Estimated by a model fitted to DFT

With ML-predicted HSE06, we obtain for a vacant hafnium site beside aluminum substituting for hafnium in monoclinic HfO2 a binding energy (Fermi level at the conduction band's bottom) of -0.01 eV.
With ML-HSE06, we obtain for Be occupying one In site and the N-on-O substitution side by side in bixbyite In2O3 (remark: shallow levels aren't counted) a +2/+1 level relative to the VBM of 2.01 eV.
With estimated HSE06, we obtain for one Te atom in place of a host C atom and P substituting for C side by side in 4H-SiC a charge-conserving binding energy for P_C(+1) + Te_C(+2) → P_C–Te_C(+3) of -0.91 eV.
Calculations on a nearest-neighbor pair of a Ga_P substitution and arsenic on the indium site in zinc-blende InP with ML-predicted HSE06 (remark: shallow levels aren't counted) yield a transition level above valence band (+1/0) of 0.43 eV.
With surrogate r2SCAN, we obtain for diffusing Sn interstitials, q = 0 in Si2N2O [Cmc21] (orthorhombic) a diffusion barrier of 0.89 eV.
With ML-HSE06, we obtain for a Li interstitial beside a P_Si substitution in alpha-quartz SiO2 [P3221] (remark: shallow levels aren't counted) a (0/-2) level measured from the valence band maximum of 7.59 eV.
With surrogate HSE06, we obtain for the Mo_Ti-S_O pair in rutile TiO2 a stabilization energy of the pair in Mo_Ti(+2) + S_O(0) → Mo_Ti–S_O(+2) of 0.06 eV.
Calculations on the vanadium interstitial neighboring a platinum-for-silicon substitution in zinc-blende Si₀.₅Ge₀.₅ [F4̄3m, #216] (an ordered alloy) with estimated HSE06 (remark: shallow levels aren't counted) yield a transition level ε(0/+) measured down from the CBM of 0.79 eV.